Neural-network predictions for possibly hypothetical materials (not calculations):

bismuth indium tungsten oxide Bi3InW2O12 (space group C2/c), 300 K by ML-DFT-r2SCAN => κ_lat without phonon-isotope scattering 1.7 W m⁻¹ K⁻¹
Nb3SCl7 (space group P3m1), 300 K by ML-r2SCAN+rVV10 => κ_lat without phonon-isotope scattering 6 W m⁻¹ K⁻¹
Ba2CoTeO6 (space group Fm-3m), at 300 K by ML-r2SCAN+U => κ_lat without phonon-isotope scattering 6 W m⁻¹ K⁻¹
LaGe2AsO5 (space group Pbcn), 300 K by ML-DFT-r2SCAN => κ_lat without phonon-isotope scattering 2.1 W m⁻¹ K⁻¹
RbGdSeS (space group R3m), at 300 K by ML-DFT-r2SCAN => κ_lat without phonon-isotope scattering 3 W m⁻¹ K⁻¹
nickel indium hafnium sulfide NiInHfS3 (space group P-1) by ML-r2SCAN+rVV10 => direction-averaged phonon thermal conductivity of the isotopically pure crystal at 300 K from the Boltzmann transport equation with r2SCAN 1.2 W m⁻¹ K⁻¹
RbMoO3Br (space group P21/m), at 300 K by ML-DFT-r2SCAN => κ_lat without phonon-isotope scattering 0.8 W m⁻¹ K⁻¹
BaPTe3 (space group P21/c), temperature: 300 by ML-DFT-r2SCAN => direction-averaged phonon thermal conductivity of the isotopically pure crystal at 300 K from the Boltzmann transport equation with r2SCAN 0.5 W m⁻¹ K⁻¹
Rb2Ni3O4 (space group Fmmm), at 300 K by ML-DFT-r2SCAN => κ_lat without phonon-isotope scattering 6 W m⁻¹ K⁻¹
Sr8Al4AgB2O18 (space group P1), at 300 K by ML-r2SCAN+rVV10 => κ_lat without phonon-isotope scattering 1.5 W m⁻¹ K⁻¹
Ga3Sc5O12 (space group R3), temperature: 300 by ML-DFT-r2SCAN => direction-averaged phonon thermal conductivity of the isotopically pure crystal at 300 K from the Boltzmann transport equation with r2SCAN 8 W m⁻¹ K⁻¹
cesium indium telluride Cs5InTe4 (space group P1), temperature: 300 by ML-r2SCAN+rVV10 => direction-averaged phonon thermal conductivity of the isotopically pure crystal at 300 K from the Boltzmann transport equation with r2SCAN 0.24 W m⁻¹ K⁻¹
palladium oxide PdO2 (space group Pnma), 300 K by ML-DFT-r2SCAN => κ_lat without phonon-isotope scattering 78 W m⁻¹ K⁻¹
SrMg14Si8Ag2Se32 (space group P-1), at 300 K by ML-DFT-r2SCAN => κ_lat without phonon-isotope scattering 0.6 W m⁻¹ K⁻¹
Sr3USn6Se6S10 (space group R-3) by ML-r2SCAN+rVV10 => direction-averaged phonon thermal conductivity of the isotopically pure crystal at 300 K from the Boltzmann transport equation with r2SCAN 0.9 W m⁻¹ K⁻¹
barium copper oxide Ba3Cu2O5 (space group Immm), 300 K by ML-DFT-r2SCAN => κ_lat without phonon-isotope scattering 5 W m⁻¹ K⁻¹